ML-r²SCAN+rVV10 gives CdMg5S6 (space group P31m) an average electron effective mass of 0.29 mₑ.